Surrogate-model predictions

Task: estimate the surrogate r2SCAN+rVV10 result for tetragonal ZrS (001)/orthorhombic perovskite SrNbO$_{3}$ (101).
Answer: interface separation energy 1.08 J/m2

Task: estimate the surrogate r2SCAN+rVV10 result for cubic ZnTe (100)/cubic CsF (100).
Answer: interface separation energy 0.52 J/m2

Task: estimate the surrogate r2SCAN+rVV10 result for orthorhombic ZrTe$_{5}$ (010)/413 MAX phase AlTi$_{4}$N$_{3}$ (0001).
Answer: interface separation energy 2.17 J/m2

Q: What does surrogate r2SCAN+rVV10 give for MgCu2-type ScNi$_{2}$ (111)/cubic BAs (110) (remark: this method failed a lab check: work of separation)?
A: The interface separation energy is 2.67 J/m2.

Q: What does surrogate r2SCAN+rVV10 give for cubic LaMg$_{2}$ (100)/monoclinic CoGe (110)?
A: The interface separation energy is 2.87 J/m2.

Q: What does surrogate r2SCAN+rVV10 give for Cu3Au-type NbIr$_{3}$ (111)/cubic Ca$_{3}$SnO (110) (remark: this method failed a lab check: work of separation)?
A: The interface separation energy is 2.06 J/m2.

Task: estimate the surrogate r2SCAN+rVV10 result for Fd-3m LiGa(110) on Pnma Ni3B(011).
Answer: interface separation energy 3.08 J/m2

Task: estimate the surrogate r2SCAN+rVV10 result for rhombohedral Zr$_{3}$O (0001)/tetragonal MoO$_{2}$ (100).
Answer: interface separation energy 4.11 J/m2